# Learned estimates of DFT results for materials that may not exist

Crystal & Symmetry & Theory & Spacing of the two lowest CBs [eV] \\
\hline
rhombohedral BiHo₃Rb₄Te₈ & R3̄m, No. 166 & ML-r2SCAN+rVV10 & 0.10 \\
Ba2HoTaO6 & Fm-3m & ML-DFT (r2SCAN) & 0.00 \\
monoclinic ScBaLiSi₂O₇ & P2₁/m, No. 11 & ML-DFT (r2SCAN) & 0.06 \\
KEr2AgSe4 & Cmcm & ML-DFT (r2SCAN) & 0.00 \\
Mg2P2Sn6 & C2/m & ML-r2SCAN+rVV10 & 0.26 \\
tetragonal MgH₂Cl₂ & P4₂/mmc, No. 131 & ML-r2SCAN+rVV10 & 0.29 \\
orthorhombic Y₂TeO₆ & P2₁2₁2₁, No. 19 & ML-DFT (r2SCAN) & 0.36 \\
Be2B24P & C222 & ML-DFT (r2SCAN) & 0.54 \\
monoclinic In₆Na₂KTe₆P₃ & Cm, No. 8 & ML-r2SCAN+rVV10 & 0.73 \\
monoclinic Sr₃In₂Se₆S₁₈ & P2₁/c, No. 14 & ML-DFT (r2SCAN) & 0.00 \\
C18H22Br4N10O3Re2 & C2/m & ML-r2SCAN+rVV10 & 0.02 \\
triclinic In₅La₂B₄O₁₆ & P1, No. 1 & ML-DFT (r2SCAN) & 1.93 \\
orthorhombic ZnHg₂SeS₂ & Cmc2₁, No. 36 & ML-r2SCAN+rVV10 & 1.56 \\
Ag3BiSe3 & R-3 & ML-r2SCAN+rVV10 & 0.33 \\
BeBr2 & Ibam & ML-r2SCAN+rVV10 & 0.38 \\
triclinic C₁₆H₂₂SZr & P1̄, No. 2 & ML-r2SCAN+rVV10 & 0.08 \\
hexagonal C₆H₆N₉Au₃O₃ & P6̄2c, No. 190 & ML-r2SCAN+rVV10 & 0.01 \\
rhombohedral Os₆Ba₂S₁₁ & R3̄c, No. 167 & ML-DFT (r2SCAN) & 0.03 \\
monoclinic Te₃H₇N₄Br & C2/c, No. 15 & ML-r2SCAN+rVV10 & 0.20 \\
monoclinic CrTlRbSe₄ & P2₁/m, No. 11 & ML-r2SCAN+rVV10 & 0.08 \\
triclinic Be₇HgTe₈ & P1, No. 1 & ML-DFT (r2SCAN) & 0.15 \\
trigonal SnGaSrH & P3m1, No. 156 & ML-DFT (r2SCAN) & 1.10 \\
orthorhombic DyOF & Pnma, No. 62 & ML-DFT (r2SCAN) & 0.20 \\
tetragonal GaCd₂AgSe₄ & I4̄2m, No. 121 & ML-DFT (r2SCAN) & 2.14 \\